Machine-learning estimates, not calculations

surrogate r2SCAN+rVV10 gives ScRh3(110) deposited on Bi2OS2(001) (remark: this method failed a lab check: work of separation) an ideal work of separation (W_sep) of 1.99 J m-2. surrogate r2SCAN+rVV10 predicts that NiAl(110) on PtSi(210) (MnP structure) (remark: this method has passed no lab check, and failed one on pairs that react) has a separation work of 2.5 J m-2. surrogate r2SCAN+rVV10 gives Pa-3 PdAs2(110) on Pmmm KAuO2(010) (remark: this method failed a lab check: work of separation) an ideal work of separation (W_sep) of 0.29 J m-2. surrogate r2SCAN+rVV10 gives LaMg2(110) deposited on CsICl2(10-11) (remark: this method failed a lab check: work of separation) an ideal work of separation (W_sep) of 2.36 J m-2.